Crystal, Space group, Method, Hole effective mass m_h* [m_e]
PbSbSe2F, P4/nmm, ML-r2SCAN+rVV10, 0.137
C18H20N6O10, Pmm2, ML-r2SCAN+rVV10, 7.0
AsH18C6N5ClF, I-4m2, ML-r2SCAN+rVV10, 6.8
C30H36B2O4, P-1, ML-r2SCAN+rVV10, 7.9
InCa3P3, Cmce, ML-DFT-r2SCAN, 0.73
ordered Na0.5Li0.5Ca2SbO, P2/m, ML-r2SCAN+rVV10, 0.33
GeH12C2IN2O, P-1, ML-r2SCAN+rVV10, 3.13
Tl2ScNpSe4, P2/m, ML-r2SCAN+rVV10, 0.70
SnFr2TeO2F6, Cmcm, ML-DFT-r2SCAN, 9.4
WBaSN2, Ccc2, ML-DFT-r2SCAN, 1.04
C12H8Br2O4S2, C2/c, ML-r2SCAN+rVV10, 4.2
ordered Hg0.2Mg0.8Se, R3m, ML-r2SCAN+rVV10, 1.01